ML-r2SCAN gives K2GeO3 (space group P21/c) a reflectance below the gap of 0.055.